Surrogate-model predictions

## theta-Al2O3, K interstitial beside substitutional Sn on the Al sublattice
surrogate HSE06 results
remark: shallow levels aren't counted
transition level above valence band (+2/0): 4.42 eV

## 4H-SiC, Al_Si-Cu_i pair
ML-HSE06 results
binding energy for all-neutral constituents: 3.41 eV

## c-In2O3, S_O-Sn_In pair
surrogate HSE06 results
energy released by the reaction S_O(+4) + Sn_In(+1) → S_O–Sn_In(+5): -1.43 eV

## monoclinic HfO2 [P21/c], nearest-neighbour pair of one Se atom in place of a host O atom and Na substituting for Hf
ML-predicted HSE06 results
remark: shallow levels aren't counted
position of the -1/-3 level above the VBM: 2.84 eV